| Formula | Functional | Remark | Work of separation per unit area [J/m²] |
|---|---|---|---|
| Pm-3m FeRh(110) on C2/c Nb2O5(001) | ML-r2SCAN+rVV10 | this method failed a lab check | 1.5 |
| Na (110) on top of HgF2 (110) | ML-r2SCAN+rVV10 | this method failed a lab check | 3.0 |
| Al (100) on top of In2Ge2O7 (010) | ML-r2SCAN+rVV10 | this method failed a lab check | 2.0 |
| P21/c Ca3WO6(001) on Cmc21 SrBi2Ta2O9(100) | ML-r2SCAN+rVV10 | this method failed a lab check | 1.8 |
| CaO (100) on top of NbB (010) | ML-r2SCAN+rVV10 | this method failed a lab check | 1.5 |
| MgTiO3 (10-14) on top of Al5C3N (0001) | ML-r2SCAN+rVV10 | this method failed a lab check | 1.0 |
| Pb2ZrTiO6 (100) [perovskite (110)] on top of GeS (001), fit 3 | ML-r2SCAN+rVV10 | this method failed a lab check | 0.7 |
| Fm-3m RbCl(100) on Pnma BeAl2O4(010) | ML-r2SCAN+rVV10 | this method failed a lab check | 0.5 |
| CaZnF4 (001) on top of FeNi3 (111) | ML-r2SCAN+rVV10 | this method failed a lab check | 1.1 |
| Au (111) on top of Ir (100) | ML-r2SCAN+rVV10 | this method failed a lab check | 3.6 |
| Pm-3m LuMg(110) on I4/mcm Fe2B(001) | ML-r2SCAN+rVV10 | this method failed a lab check | 3.9 |
| TaN (11-20) (P-6m2) on top of GdNbO4 (010) | ML-r2SCAN+rVV10 | this method failed a lab check | 2.1 |